amorphous As17Sb8S46Se29 by ML-r²SCAN+rVV10 (remark: a learned potential made the glass) -> Young's modulus 13.9 GPa